Machine-learning estimates, not calculations

With ML-estimated r²SCAN+rVV10, we obtain for I4/mmm Pa(110) on P3221 SiO2(10-10) (remark: this method failed a lab check: work of separation) a separation work of 3.65 J m⁻². Calculations on orthorhombic ZrSi₂ (021) covered by cubic Mo (110) with ML-estimated r²SCAN+rVV10 yield a separation work of 3.84 J m⁻².